Machine-learning estimates, not calculations

[ML-r2SCAN+rVV10] Im-3m Nb(100) on P4/nmm PbBrF(001) (remark: this method failed a lab check: work of separation): ideal work of separation (W_sep) = 1.2 J m-2
[ML-r2SCAN+rVV10] orthorhombic Y₃Ge₄(001)/cubic LaNi₂(100) interface: ideal work of separation (W_sep) = 2.2 J m-2
[ML-r2SCAN+rVV10] P-6m2 ZrTe(10-11) on P63/mmc Mg(0001): ideal work of separation (W_sep) = 1.5 J m-2
[ML-r2SCAN+rVV10] cubic Laves phase YRh₂(111)/rhombohedral scandium chloride (0001) interface (remark: this method failed a lab check: work of separation): ideal work of separation (W_sep) = 0.9 J m-2
[ML-r2SCAN+rVV10] I4/mcm Nb5Ge3(110) on C2/c LaNbO4(010) (remark: this method failed a lab check: work of separation): ideal work of separation (W_sep) = 1.4 J m-2
[ML-r2SCAN+rVV10] monoclinic SrBi₂O₄(100)/cubic lead sulfide (100) interface: ideal work of separation (W_sep) = 0.3 J m-2
[ML-r2SCAN+rVV10] cubic LaRh₂(111)/tetragonal manganese aluminum (001) interface: ideal work of separation (W_sep) = 3 J m-2
[ML-r2SCAN+rVV10] F-43m BP(111)B on R-3 Y6WO12(11-20): ideal work of separation (W_sep) = 1.4 J m-2
[ML-r2SCAN+rVV10] A15 tungsten(110)/orthorhombic titanium monosilicide (001) interface: ideal work of separation (W_sep) = 4 J m-2
[ML-r2SCAN+rVV10] Fm-3m NbN(100) on R3m RbIO3(11-20) (remark: this method failed a lab check: work of separation): ideal work of separation (W_sep) = 1.2 J m-2
[ML-r2SCAN+rVV10] Cmcm ZrSi2(021) on Pmmn RuB2(110): ideal work of separation (W_sep) = 2.8 J m-2
[ML-r2SCAN+rVV10] FeSi-type PdGa(100)/tetragonal PaAs₂(001) interface: ideal work of separation (W_sep) = 1.5 J m-2
[ML-r2SCAN+rVV10] Fddd TiSi2(001) on P6/mmm NbAu2(10-10): ideal work of separation (W_sep) = 4.2 J m-2
[ML-r2SCAN+rVV10] CrB-type nickel monoboride (111)/tetragonal molybdenum dioxide (100) interface: ideal work of separation (W_sep) = 1 J m-2
[ML-r2SCAN+rVV10] film of nickel(111) on strontium stannate (001) (remark: this method failed a lab check: a work of adhesion's change between two substrates): separation work = 1.9 J m-2
[ML-r2SCAN+rVV10] cubic iron(110)/orthorhombic palladium monosilicide (011) interface: ideal work of separation (W_sep) = 3.3 J m-2
[ML-r2SCAN+rVV10] cubic ruthenium aluminide (100)/cubic ScAuSn(110) interface (remark: this method failed a lab check: work of separation): ideal work of separation (W_sep) = 4.2 J m-2
[ML-r2SCAN+rVV10] orthorhombic scandium(III) telluride (001)/tetragonal InGaAs₂(112) [zincblende (110)] interface: ideal work of separation (W_sep) = 0.9 J m-2
[ML-r2SCAN+rVV10] Pm-3m ScPd3(111) on P-3m1 PtSe2(0001): ideal work of separation (W_sep) = 1.6 J m-2
[ML-r2SCAN+rVV10] rhombohedral KPrS₂(0001)/rhombohedral potassium lanthanum sulfide (101̄1) interface: ideal work of separation (W_sep) = 0.5 J m-2
[ML-r2SCAN+rVV10] film of palladium(001) on sodium tantalate (010) (remark: this method failed a lab check: a work of adhesion's change between two substrates): separation work = 0.8 J m-2
[ML-r2SCAN+rVV10] cubic TiPtGe(110)/skutterudite iridium triarsenide (110) interface: ideal work of separation (W_sep) = 2.9 J m-2
[ML-r2SCAN+rVV10] cubic V₃Sn(110)/cubic ZrIr₃(111) interface: ideal work of separation (W_sep) = 5.3 J m-2
[ML-r2SCAN+rVV10] R-3m Bi(01-12) on P21212 Pd7Se4(110): ideal work of separation (W_sep) = 1.5 J m-2
[ML-r2SCAN+rVV10] orthorhombic LaRh(010)/tetragonal yttrium tetraboride (100) interface: ideal work of separation (W_sep) = 2.3 J m-2
[ML-r2SCAN+rVV10] tetragonal tungsten monoboride (001)/tetragonal niobium tetratelluride (100) interface: ideal work of separation (W_sep) = 1.1 J m-2
[ML-r2SCAN+rVV10] tetragonal Zr₉S₂(001)/matlockite-type barium hydride bromide (001) interface (remark: this method failed a lab check: work of separation): ideal work of separation (W_sep) = 0.7 J m-2
[ML-r2SCAN+rVV10] cubic niobium monoxide (100)/cubic cobalt aluminide (100) interface: ideal work of separation (W_sep) = 5 J m-2
[ML-r2SCAN+rVV10] Pm-3m ScPd3(100) on P63/mmc Tl(0001): ideal work of separation (W_sep) = 2.3 J m-2
[ML-r2SCAN+rVV10] I-42m V3S(110) on Fd-3m YRh2(110): ideal work of separation (W_sep) = 3.5 J m-2
[ML-r2SCAN+rVV10] film of iron(110) on baddeleyite-type zirconia(1̄11) (remark: this method failed a lab check: a work of adhesion's change between two substrates): separation work = 1.7 J m-2
[ML-r2SCAN+rVV10] Pnma Co2Si(001) on Pm-3m PrMg(100): ideal work of separation (W_sep) = 3.1 J m-2